Estimated by a model fitted to DFT

When YB₆(111) on a K₂PdCl₆(111) substrate is calculated with estimated r2SCAN+rVV10 (remark: this method failed a lab check: work of separation), the interface separation energy is 0.9 J/m^2.